These calculated values have been blurred a little, so none is exact

α-quartz SiO2 (P3_221, trigonal), (Ge_Si + C_O) complex; approximate HSE06 hybrid DFT (remark: C_O–Ge_Si can rearrange into a lower defect); (0/-1) charge transition level above the VBM: 4.6 eV